Estimated by a model fitted to DFT

With ML-predicted HSE06, we obtain for Al on Hf's site next to Mn on Hf's site in HfO2 (space group Pca21) (remark: shallow levels aren't counted) a trap depth E<sub>c</sub> − E<sub>t</sub> (+/2+) of 5.4 eV.